Approximate values: calculated results with some random noise added.

In the case of the Ru (10-12) GB with V_Ru (tight site, 3× cell), the E_seg per defect from approximate r2SCAN (Ansatz, relaxing) is about -1.9 eV.
Within the approximate r²SCAN approximation, the E_seg per defect for a (10-12) GB in Ru with interstitial C at site 2 and O substituting for Ru at the compressed site takes the value -1.06 eV.
For the E_seg per defect for a (10-11) GB in Ru with O occupying interstitial sites 2 and 3 and substituting for Ru at the compressed site (4× supercell), the approximate r²SCAN value is about -0.9 eV.
Going by approximate LDA (VASP, on a learned potential's structure), the E_seg per defect for the Ru (10-15) grain boundary with S at interstitial site 1 should be -2.13 eV.
For the E_seg per defect for a (11-21) grain boundary in Ru with O in hole 1, the approximate r2SCAN (Ansatz, on a learned potential's structure, grain ang: 13, mesh ang: 32, relaxed ang: 9) value is about -0.7 eV.
